formula & space group & method & remark & result \\
\hline
Pb2In3PaTe6 & C2/m & ML-r2SCAN and r2SCAN+rVV10 & - & optical permittivity ε$_{opt}$ 14.6 \\
tetragonal CuMg$_2$YSe$_4$ & #121 & ML-r2SCAN+rVV10 & - & predicted energy band gap 1.85 eV \\
MnRe3Si4O16 & Pmn21 & ML-r2SCAN, quasi-harmonic to first order & - & α$_V$/3 at 300 K (r2SCAN) 3.7 ppm/°C \\
(101)-oriented tetragonal Nd$_2$MgIn$_6$FeNi$_8$ surface & #129 & ML-r2SCAN & - & E$_{vac}$ − E$_F$ 3.80 eV \\
RbAsO2 & Pbcm & ML-r2SCAN & - & clamped-ion permittivity ε$_∞$ computed with the r2SCAN functional 2.89 \\
cubic LiNbIrGe & #216 & ML-r2SCAN & - & predicted energy band gap 0.00 eV \\
rhombohedral CsYSe$_2$ & #166 & ML-r2SCAN+rVV10 and HSE06 & - & ε$_s$ 11.3 \\
monoclinic nickel(II) pyrophosphate & #15 & ML-r2SCAN and HSE06 & - & optical permittivity ε$_{opt}$ 3.03 \\
Ge$_{1-x}$Sn$_x$ (x = 0.03125)/aluminum arsenide heterojunction, (001) orientation, at the in-plane lattice constant of GaAs & - & ML-HSE06 + SOC & this method failed a lab check & barrier height for electrons going from Ge$_{0.96875}$Sn$_{0.03125}$ to AlAs 0.01 eV \\
I4/mmm Rb2HgO2(001) on I-42d ZnSnP2(100), fit 2 & - & ML-r2SCAN+rVV10 & this method failed a lab check & ideal work of separation 0.20 J m-2 \\
glassy Al$_{0.79}$Sr$_{0.12}$Si$_{0.09}$O$_{1.485}$ & - & an ML model of a learned potential & - & ρ 3.07 g cm⁻³ \\
scandium trialuminide (100)/lanthanum vanadate (010) interface & - & ML-r2SCAN+rVV10 with HSE06 band edges & this method failed a lab check & Φ$_{Bn}$ 0.59 eV \\
NbNi3 on Si(001), with segregated Ga & - & ML-r2SCAN & - & areal energy density of the interface 0.24 J m-2 \\
monoclinic Zr$_3$Co$_4$Al$_2$ & #12 & ML-r2SCAN & - & formation enthalpy -0.33 eV per atom \\
glassy As$_{14}$Ge$_{13}$S$_6$Se$_{67}$ & - & ML-r2SCAN+rVV10 & a learned potential made the glass & energy of formation ΔE$_f$ -0.07 eV per atom \\
cubic TmIr$_4$Au & #216 & ML-r2SCAN & - & bulk modulus B$_0$ 252 GPa \\